Zn10In6Ag8Sn6Rh11 [P4/nmm] was studied in ML-DFT-r2SCAN, where its ω_p equals 4.16 eV. IrIBr2 [P-1] was studied in ML-r2SCAN+rVV10, where its average electron effective mass equals 1.44 m_0.